compound; space group; functional; band gap Eg neglecting spin-orbit coupling (r2SCAN) [eV]
Cs2TiOF4; Cmcm; ML-r2SCAN; 5.08
CaZnF4; Cmc21; ML-r2SCAN; 5.32
Li3SbF8; C222; ML-r2SCAN; 5.32
La2CaO4; P1; ML-r2SCAN; 3.83
AgCaBr3; Pnma; ML-r2SCAN; 3.34
Sr2As2O7; C2/m; ML-r2SCAN; 4.31
C13H11ClSr2O3S; P21; ML-r2SCAN; 3.48
K2Ca2CuSi2O23; P-1; ML-r2SCAN; 0.68
C4H14F5N2Sc; Ibam; ML-r2SCAN; 7.27
Ag2SiTeS2; Imm2; ML-r2SCAN; 1.04
Cs8K7RbLi8As8; Pc; ML-r2SCAN; 1.11
CuTiO3; C2/m; ML-r2SCAN; 1.35
Na2LiYBr6; R3; ML-r2SCAN; 4.86
Cs2Ca2SiC3O11; Pbam; ML-r2SCAN; 5.44
C26H20W2O4S4; P-1; ML-r2SCAN; 1.64
Ra2SnF8; Cm; ML-r2SCAN; 5.26
C8H2I3BrO4Pb; P-1; ML-r2SCAN; 3.00
K3RbLi28Sn6O28; P21; ML-r2SCAN; 3.67
CuZn2InSe4; I-42m; ML-r2SCAN; 0.72
Cs3H2I; P-3m1; ML-r2SCAN; 3.16
AgNbO2F2; P21/c; ML-r2SCAN; 2.48
Li3Ce2AgSe6; P1; ML-r2SCAN; 0.58
N11H12BrO4As; P-1; ML-r2SCAN; 3.03
C6H18I4Zn2Ru; P21/c; ML-r2SCAN; 2.59
CaZrF6; Cmme; ML-r2SCAN; 7.11
double perovskite Sr2MgUO6; -; ML-r2SCAN; 2.32
CsNaAu2Se2; Amm2; ML-r2SCAN; 2.11
P8H9BrO6; P-1; ML-r2SCAN; 3.92
SBr2; P1; ML-r2SCAN; 1.90
Rb7Ca4Ta8AgO28; P63/mmc; ML-r2SCAN; 3.37
Sc2Si2S7; C2; ML-r2SCAN; 2.02
CsRbPa2Pt2Se6; Pmna; ML-r2SCAN; 0.57